A fitted model's guesses for real and hypothetical materials (not calculations)

ML-r²SCAN run on AsSr₅Te₄ (P4/m) (remark: without LO-TO splitting) finished: highest-frequency Γ mode without LO–TO splitting = 166 1/cm
ML-r²SCAN+U run on GdCrSeO6 (P-31c) (remark: without LO-TO splitting) finished: highest-frequency Γ mode without LO–TO splitting = 739 1/cm
ML-r²SCAN run on Cr₃Ni₂Se₈Zn (R3̄m) (remark: without LO-TO splitting) finished: highest-frequency Γ mode without LO–TO splitting = 285 1/cm
ML-r²SCAN run on As₂KNaO₆ (P1) (remark: without LO-TO splitting) finished: highest-frequency Γ mode without LO–TO splitting = 919 1/cm
ML-r²SCAN run on HfIr₄Mg₃ (Im3̄m) (remark: without LO-TO splitting) finished: highest-frequency Γ mode without LO–TO splitting = 297 1/cm
ML-r²SCAN+U run on Sr3CaCu2W2O12 (P-1) (remark: without LO-TO splitting) finished: highest-frequency Γ mode without LO–TO splitting = 855 1/cm
ML-HSE06+D3 run on TlInTe2 (I-42d) (remark: without LO-TO splitting) finished: highest-frequency Γ mode without LO–TO splitting = 166 1/cm
ML-HSEsol run on K4NaPb2Br9 (Cmmm) (remark: without LO-TO splitting) finished: highest-frequency Γ mode without LO–TO splitting = 165 1/cm